| compound | space group | case | method | remark | result |
|---|---|---|---|---|---|
| amorphous Dy0.8Mg0.2O1.4 on 4H-SiC | - | - | ML-r²SCAN with hybrid band edges | a learned potential made the glass; this method failed a lab check; 4f levels left out | conduction band offset (barrier for electrons) -0.15 eV |
| FeSbO4(100) | C2/c | from the bulk band edges | ML-HSE | - | valence band maximum below the vacuum level 8.87 eV |
| Zr3Sr2O8 | C2/m | Co at the Zr position (CoZr) | ML-HSE | further charges may be stable | (+/0) CTL above the VBM 0.71 eV |
| IrFe3(131) | Cmcm | - | ML-r²SCAN | - | vacuum work function 4.81 eV |